Surrogate-model predictions

At the estimated HSE06 hybrid DFT level, a complex of a substitutional Ga impurity at the Si site and a substitutional Ge impurity at the C site ($\mathrm{Ga_{Si}}$–$\mathrm{Ge_{C}}$) in 4H-SiC shows a binding energy E$_b$ (($\mathrm{Ga_{Si}}$–$\mathrm{Ge_{C}}$)$^{0}$ from $\mathrm{Ga_{Si}}^{-}$ + $\mathrm{Ge_{C}}^{+}$, energy released on pairing) of 0.79 eV. At the ML-predicted HSE06 hybrid DFT level, Be on Si's site next to C on O's site in α-quartz SiO2 [P3221] shows a binding energy E$_b$ (Fermi level in the middle of the gap, energy released on pairing) of 2.66 eV. According to surrogate HSE06 hybrid DFT, a complex of a substitutional As impurity at the Al site and Na in an interstitial position ($\mathrm{As_{Al}}$–$\mathrm{Na_{i}}$) in wurtzite AlN [No. 186] has a binding energy E$_b$ (($\mathrm{As_{Al}}$–$\mathrm{Na_{i}}$)$^{+}$ from $\mathrm{As_{Al}}^{0}$ + $\mathrm{Na_{i}}^{+}$, energy released on pairing) of 0.42 eV. According to estimated HSE06 hybrid DFT, a complex of a substitutional Sb impurity at the Ga site and vanadium in an interstitial position in monoclinic Ga$_2$O$_3$ has a binding energy E$_b$ (($\mathrm{Sb_{Ga}}$–$\mathrm{vanadium_{i}}$)$^{5+}$ from $\mathrm{Sb_{Ga}}^{2+}$ + $\mathrm{vanadium_{i}}^{3+}$, energy released on pairing) of -1.73 eV. At the surrogate HSE06 hybrid DFT level, a complex of a substitutional Ca impurity at the Ga site and a substitutional Ge impurity at the Ga site ($\mathrm{Ca_{Ga}}$–$\mathrm{Ge_{Ga}}$) in wurtzite GaN [No. 186] shows a binding energy E$_b$ (neutral pair from neutral constituents, energy released on pairing) of 3.27 eV. According to ML-HSE06 hybrid DFT, Se on O's site next to interstitial Co in monoclinic HfO2 [P21/c] has a binding energy E$_b$ (($\mathrm{Se_{O}}$–$\mathrm{Co_{i}}$)$^{+}$ from $\mathrm{Se_{O}}^{0}$ + $\mathrm{Co_{i}}^{+}$, energy released on pairing) of 0.39 eV. At the ML-estimated HSE06 hybrid DFT level, a complex of substitutional Y and C in an interstitial position ($\mathrm{Y_{Si}}$–$\mathrm{C_{i}}$) in diamond cubic Si [No. 227] shows a binding energy E$_b$ (Fermi level at the valence band maximum, energy released on pairing) of 1.22 eV. At the estimated HSE06 hybrid DFT level, a complex of a substitutional B impurity at the Zr site and the O vacancy ($\mathrm{B_{Zr}}$–$\mathrm{V_{O}}$) in HfZrO$_4$ [No. 7] (ordered mixed crystal) shows a binding energy E$_b$ (($\mathrm{B_{Zr}}$–$\mathrm{V_{O}}$)$^{2+}$ from $\mathrm{B_{Zr}}^{0}$ + $\mathrm{V_{O}}^{2+}$, energy released on pairing) of 1.41 eV.